ML-DFT (r2SCAN) predicts that bromine in copper at 900 K has a segregation free energy at grain boundaries (ΔF_seg) of -1.1 eV.

ML-DFT (r2SCAN) gives Zn-doped hcp-Co at 550 K a segregation free energy at grain boundaries (ΔF_seg) of -0.1 eV.

ML-DFT (r2SCAN) predicts that nickel in ruthenium at 400 K has a segregation free energy at grain boundaries (ΔF_seg) of -0.4 eV.

ML-DFT (r2SCAN) gives Li in Ru at 600 K a segregation free energy at grain boundaries (ΔF_seg) of -0.5 eV.

ML-DFT (r2SCAN) predicts that rhenium in nickel at 650 K has a segregation free energy at grain boundaries (ΔF_seg) of -0.2 eV.

ML-DFT (r2SCAN) gives Y in Ag at 550 K a segregation free energy at grain boundaries (ΔF_seg) of -0.4 eV.

ML-DFT (r2SCAN) predicts that technetium in tungsten at 600 K has a segregation free energy at grain boundaries (ΔF_seg) of -0.6 eV.

ML-DFT (r2SCAN) gives K in Pd at 600 K a segregation free energy at grain boundaries (ΔF_seg) of -1.0 eV.